Estimated by a model fitted to DFT

| Crystal | Symmetry | Case | Method | Result |
|---|---|---|---|---|
| monoclinic HfO2 | P21/c | Mg on Hf's site next to P on Hf's site | ML-HSE | binding energy of the complex for Mg$_\text{Hf}$′′ + P$_\text{Hf}$′′′ → (Mg$_\text{Hf}$–P$_\text{Hf}$)′′′′′ (isolated defects minus complex) -0.76 eV |
| wurtzite GaN | - | (Si$_\text{Ga}$ + Li$_\text{i}$) complex | surrogate HSE | binding energy of the complex for Si$_\text{Ga}^{•}$ + Li$_\text{i}^{•}$ → (Si$_\text{Ga}$–Li$_\text{i}$)$^{••}$ (isolated defects minus complex) -0.5 eV |